Estimates for ideal, clean interfaces

Crystal & Method & Remark & Interfacial work of separation [J/m^2] \\
\hline
I4/mmm Y2BiO2(101) on Cmcm BaPdS2(010) & surrogate r2SCAN+rVV10 & this method failed a lab check: work of separation & 1.33 \\
hexagonal NbSi$_2$(0001)/monoclinic CoGe(110) junction & surrogate r2SCAN+rVV10 & - & 3.93 \\